Surrogate-model predictions

ML-predicted DFT-HSE06 predicts that Ag migration by the interstitial mechanism in Si (space group Fd-3m) (diamond-cubic, charge 0) has a migration barrier of 0.41 eV.
surrogate DFT-HSE06 gives P_Zn–Al_Ga in ZnGaInO₄ (space group P2/m) (chemically ordered alloy) (remark: shallow levels aren't counted) a (3+/+) level relative to the valence band maximum of 2.29 eV.
surrogate DFT-HSE06 predicts that Fe on Al's site next to In on Al's site in zinc-blende AlAs (space group F-43m) (remark: shallow levels aren't counted) has a (+/0) level relative to the valence band maximum of 0.04 eV.
estimated DFT-HSE06 predicts that Asᵢ migration in Cu₂O (space group Pn3̄m) (cuprite, q = +3) has a migration barrier of 0.91 eV.
surrogate DFT-HSE06 gives Ta_Sr–Cd_Ti in tetragonal TiSrO₃ (space group I4/mcm) (remark: shallow levels aren't counted) a (0/-) level relative to the valence band maximum of 3.21 eV.
surrogate DFT-r2SCAN gives Sc migration by the interstitial mechanism in ZrSiO4 (space group I41/amd) (zircon-type, charge +1) a migration barrier of 0.27 eV.
ML-estimated DFT-HSE06 predicts that V_C–Cl_C in cubic diamond (C) has an E_bind (Fermi energy at mid-gap, positive means attraction) of 8.63 eV.
ML-DFT-HSE06 gives Sb_C–Ge_Si in 3C-SiC an E_bind (Ge_Si[0] + Sb_C[+] → (Ge_Si–Sb_C)[+], positive means attraction) of -0.18 eV.
ML-estimated DFT-HSE06 predicts that Li_Be–In_Be in bromellite (BeO) (remark: shallow levels aren't counted) has a (0/2-) level's depth below the conduction band minimum of 1.72 eV.
ML-DFT-HSE06 predicts that Sb_Sn–P_O in rutile SnO₂ (space group P4₂/mnm) has an E_bind (P_O[5+] + Sb_Sn[+] → (P_O–Sb_Sn)[6+], positive means attraction) of -1.22 eV.
ML-predicted DFT-HSE06 gives Zn_Zr–As_O in monoclinic ZrO₂ an E_bind (As_O[3+] + Zn_Zr[2-] → (As_O–Zn_Zr)[+], positive means attraction) of 3.1 eV.
estimated DFT-HSE06 gives Ta_Al–Hf_Al in rhombohedral perovskite AlLaO₃ an E_bind (neutral defects, positive means attraction) of 0.38 eV.